To the reader: each result here is what a machine-learned model estimates the named functional would give, not a calculation or measurement. Some random noise has been added.

For a system consisting of the 1NN complex of Be occupying one C site with substitutional Se on the C site in C, the estimated HSE06 pair binding energy (neutral charge states, negative if unbound) is 7.1 eV.
The table lists the estimated HSE06 binding energy (drop in energy from two distant neutral defects to one neutral pair) for Nb at an interstitial site with O at an interstitial site as its nearest neighbour in SiGe, ordered as zinc blende (the real alloy is random) as 0.7 eV.
Method: estimated r2SCAN; property: relaxed interfacial work of separation; structure: the Ru(0001)/B-ended HfB2(0001) (aluminium diboride structure) interface after the addition of B impurities at 1.2e15 cm⁻² (remark: not checked against measurements); value: about 2.94 J/m2.
In the case of Ru occupying one In site and Cr occupying one In site on neighbouring sites in InP (F-43m) (remark: all defects neutral), the defect-pair binding energy from estimated HSE06 is 0.08 eV.
Going by estimated HSE06, the interstitial binding energy (relative to the existing neutral cluster and a distant neutral interstitial, positive if bound) for a single Cl interstitial trapped by a vacancy with two Bi on neighbouring lattice sites in germanium should be 2.4 eV.
For a single Cr interstitial at the interface of La5Si3 on Ge(111) (remark: an idealized interface), the dopant segregation energy (best interface site relative to the semiconductor interior, negative if the interface is preferred) expected from estimated r2SCAN is -2.0 eV.
For an extra Zr atom between lattice sites at the plane of contact between Y and Si(110) (remark: an idealized interface), the estimated r2SCAN energy of segregation (dopant at the optimal interface site minus dopant in the semiconductor) is about -4.05 eV.
Estimated HSE06 sequential binding energy (energy with which the preformed neutral cluster holds one further neutral interstitial) for a single Al3V defect in silicon after capturing one C atom in an interstitial position: about 5.4 eV.
Question: For Pt(111) on α-cristobalite-type SiO2(001) with 3.5 atoms of C per square nanometre where the two meet (remark: this method failed a lab check: a work of adhesion's change between two substrates), what is the work of separation (relaxed, with the impurity staying on whichever surface gives the lower energy) in estimated r2SCAN+rVV10? Answer: 1.93 J/m².
Within the estimated HSE06 approximation, the association energy (energy released on pairing, with all species neutral) for Cd occupying one Si site in the first coordination shell of substitutional H on the Ge site in SiGe, ordered as zinc blende (the real alloy is random) takes the value 1.98 eV.
The value we adopt for the estimated r2SCAN energy of segregation (dopant at the optimal interface site minus dopant in the semiconductor) of one Cu atom in an interstitial position at the boundary between Si(001) and a film of Re (remark: an idealized interface) is -2.2 eV.
If estimated HSE06 is used for substitutional F on the O site and an extra Ta atom between lattice sites on neighbouring sites in cuprite Cu2O, the resulting pair binding energy (neutral charge states, negative if unbound) is 0.6 eV.
We consider the interface between Ru(0001) and B-ended ScB2(11-21) (aluminium diboride structure) containing C impurities at 3.2e14 cm⁻² (remark: not checked against measurements), for which the estimated r2SCAN work of adhesion (energy per area to part the interface into relaxed surfaces, leaving the impurity where the energy is lower) is 3.7 J/m2.
Our estimated HSE06 estimate of the pair dissociation energy (energy needed to split the neutral pair into isolated neutral defects) for La at a site normally held by Ge next to Ba on the Ge sublattice in SiGe is 1.0 eV.
Estimated pair stabilization energy (energy saved by combining two neutral defects into a neutral complex) for Ge (Fd-3m) in which a single vacancy has captured interstitial S (estimated HSE06): about 2.4 eV.
Estimated HSE06 predicts the neutral-state binding energy for the first-neighbour pair formed by substitutional Ru on the Zn site and a single Zr atom replacing Zn in zinc-blende ZnS to be 2.12 eV.
Within estimated HSE06, the pair binding energy for a complex of the O interstitial and one Pt atom in place of a host Si atom at nearest-neighbour separation in SiGe (F-43m) (remark: all defects neutral) comes to about 0.5 eV.
